a-Pb20.5Ti12Zr7.6O59.8
functional: ML-r2SCAN with HSE06's shift
remark: a learned potential made the glass; this method failed a lab check
estimated optical band gap Eg from the Tauc plot: 3.37 eV

TmO_x-inserted amorphous SiO2/HfO2
functional: ML-r²SCAN
remark: a learned potential made the glass; this method failed a lab check; the HfO2 is largely crystalline
ΔVth: -0.244 V

Ag2GeS3(110) with a cubic CdS(110) overlayer
functional: ML-r2SCAN+rVV10
remark: this method failed a lab check
ideal work of separation: 0.70 J m-2

BiZnCrO5 [P31m]
functional: ML-r2SCAN+U
mh*: 3.8 m₀

amorphous Ta0.9Hf0.1O2.45 on 4H-SiC
functional: ML-r2SCAN with hybrid band edges
remark: a learned potential made the glass; this method failed a lab check
conduction-edge offset (barrier for electrons): 0.37 eV

P4/mmm PdHg(101) on Fm-3m K2SiF6(111)
functional: ML-r2SCAN+rVV10 with HSE06 band edges
remark: this method failed a lab check
electron Schottky barrier: 4.76 eV

a-Mg–Al–Ge–O–N (20.9 at.% Mg, 13.8 at.% Al, 9.8 at.% Ge, 44.4 at.% O and 11.1 at.% N)
functional: ML-HSE06
remark: a learned potential made the glass
estimated electronic band gap taking tail states into account: 3.75 eV

C5 Cr1 Ta5 W1(010) surface [#8]
functional: ML-r²SCAN
work function Φ: 3.99 eV

Bi1 O4 W1 [#15]
functional: ML-r²SCAN
estimated band gap Eg: 0.00 eV

Co1 Ru1 Sn3 [#121]
functional: ML-r²SCAN
shear modulus of elasticity: 51 GPa

Cu1 F2 Mn1 Sc2 [#156]
functional: ML-r²SCAN
compression modulus: 85 GPa

Rb3ScB4S9 [P21/c], S on Rb's site
functional: ML-DD-RSH-CAM
remark: further charges may be stable
charge-state transition level (+/0) referenced to the VBM: 1.36 eV

AgTaO3/Ba0.5Pb0.5HfO3 on SrTiO3(001)
functional: an ML model of a dielectric-dependent hybrid with spin–orbit coupling
remark: this method failed a lab check
ΔEv (first layer relative to the second layer): -0.02 eV

N1 Pr6 Zn2(211) surface [#225]
functional: ML-r²SCAN
γ_surf: 0.95 J m-2

Ir3 Mn12 Ru1 [#64], paired Mn-on-Ir and Ir-on-Mn antisites, charge: 0
functional: ML-r²SCAN
antisite pair formation energy (nearby sites): 0.39 eV

Ca12 Cu1 In1 P10 [#187]
functional: ML-r²SCAN
ε(0): 18.1